Learned estimates of DFT results for possibly hypothetical materials

With ML-r²SCAN, we obtain for Mo₃Sn/amorphous Al₂O₃ (remark: a learned potential made the glass; this method failed a lab check) an eWF of 4.22 eV.